Estimated by a model fitted to DFT

| compound | functional | remark | work of separation (WoS) [J m⁻²] |
|---|---|---|---|
| tetragonal Hf2Si(101)/hexagonal Nb2AlC(0001) | ML-predicted r2SCAN+rVV10 | - | 4.12 |
| rhombohedral TlBiS2(10-14)/cubic NaBr(100) | ML-predicted r2SCAN+rVV10 | - | 0.51 |
| cubic Au(110)/rhombohedral Ca2PI(0001) | ML-predicted r2SCAN+rVV10 | this method failed a lab check: work of separation | 0.4 |
| tetragonal WSi2(001)/cubic Ni(111) | ML-predicted r2SCAN+rVV10 | - | 4.43 |
| orthorhombic ScGe(010)/rhombohedral RbSmS2(11-20) | ML-predicted r2SCAN+rVV10 | this method failed a lab check: work of separation | 1.02 |
| P63/mmc Re(10-11) on Cmcm NbB(001) | ML-predicted r2SCAN+rVV10 | - | 5.7 |
| tetragonal LiOH(001)/tetragonal ZrO2(100) | ML-predicted r2SCAN+rVV10 | - | 0.89 |
| P6/mmm BaAg5(11-21) on Fd-3m Bi2Ir2O7(100) | ML-predicted r2SCAN+rVV10 | - | 1.86 |
| monoclinic MoO2(010)/hexagonal Ti2GaN(0001) | ML-predicted r2SCAN+rVV10 | - | 4.35 |
| cubic Na2Se(110)/tetragonal Ba2HfS4(001) | ML-predicted r2SCAN+rVV10 | - | 0.4 |
| cubic ZnTe(110)/cubic BaZrO3(100) | ML-predicted r2SCAN+rVV10 | - | 0.54 |
| cubic ZnS(110)/tetragonal LaSF(001) | ML-predicted r2SCAN+rVV10 | - | 0.34 |